Machine-learning estimates, not calculations

{"formula": "F-43m GaP(110) on Cmcm Ca3VN3(001)", "xc": "surrogate r2SCAN+rVV10", "work of separation [J m-2]": 1.4}
{"formula": "Pnma CaZrO3(100) on Fd-3m Co3O4(110)", "xc": "surrogate r2SCAN+rVV10", "work of separation [J m-2]": 2.54}
{"formula": "monoclinic Nb2Se(001)/monoclinic LaVO4(010) interface", "xc": "surrogate r2SCAN+rVV10", "remark": "this method failed a lab check: work of separation", "work of separation [J m-2]": 0.98}
{"formula": "C2/m Al2O3(100) on F-43m AgI(100)", "xc": "surrogate r2SCAN+rVV10", "work of separation [J m-2]": 0.25}
{"formula": "hexagonal Hf5Ge3(0001)/rhombohedral Ba2PCl(01-12) interface", "xc": "surrogate r2SCAN+rVV10", "remark": "this method failed a lab check: work of separation", "work of separation [J m-2]": 1.21}
{"formula": "CdF2(111)/Co(0001) interface", "xc": "surrogate r2SCAN+rVV10", "remark": "this method failed a lab check: a work of adhesion's change between two substrates", "work of separation [J m-2]": 0.85}
{"formula": "R-3 CrCl3(0001) on R-3m NaRhO2(0001)", "xc": "surrogate r2SCAN+rVV10", "work of separation [J m-2]": 0.47}
{"formula": "Au(001) on TaSi2(0001) (C40 structure)", "xc": "surrogate r2SCAN+rVV10", "remark": "this method has passed no lab check, and failed one on pairs that react", "work of separation [J m-2]": 2.96}